Estimates for ideal, clean interfaces

[ML-r2SCAN+rVV10] C(111) (Fd-3m) covered by MgBe₂N₂(0001) (P-3m1): work of separation per unit area = 2.76 J/m²
[ML-r2SCAN+rVV10] Si₃Ge(110) (P-4m2) [diamond structure (100)] covered by ZrTe(10-10) (P-6m2) (remark: this method failed a lab check: work of separation): work of separation per unit area = 0.84 J/m²
[ML-r2SCAN+rVV10] LiBr(100) (Fm-3m) covered by ZrPtGe(100) (Pnma) (remark: this method failed a lab check: work of separation): work of separation per unit area = 1.02 J/m²
[ML-r2SCAN+rVV10] Os(0001) (P6₃/mmc) covered by ScGe₂(001) (Cmcm): work of separation per unit area = 3.69 J/m²
[ML-r2SCAN+rVV10] Fm-3m Rh(111) on Fd-3m YIr2(111): work of separation per unit area = 4.35 J/m²
[ML-r2SCAN+rVV10] BaS₃(001) (P-42₁m) covered by Ba₂ZrO₄(001) (I4/mmm): work of separation per unit area = 0.37 J/m²
[ML-r2SCAN+rVV10] CaAgAs(10-10) (P-62m) covered by Tl(10-11) (P6₃/mmc) (remark: this method failed a lab check: work of separation): work of separation per unit area = 1.2 J/m²
[ML-r2SCAN+rVV10] 4H SiC(10-10) covered by PtAl(111) (P2₁3) (remark: this method failed a lab check: work of separation): work of separation per unit area = 3.37 J/m²
[ML-r2SCAN+rVV10] Tb(10-11) (P6₃/mmc) covered by Ta₂C(10-10) (P-3m1): work of separation per unit area = 4.32 J/m²
[ML-r2SCAN+rVV10] Pnma YCuS2(100) on P4/nmm LaCuOSe(102): work of separation per unit area = 0.94 J/m²
[ML-r2SCAN+rVV10] CuSbS₂(001) (Pnma) covered by Bi₂Se₃(0001) (R-3m): work of separation per unit area = 0.38 J/m²
[ML-r2SCAN+rVV10] Ta₃B₂(100) (P4/mbm) covered by IrO₂(100) (P4₂/mnm): work of separation per unit area = 4.82 J/m²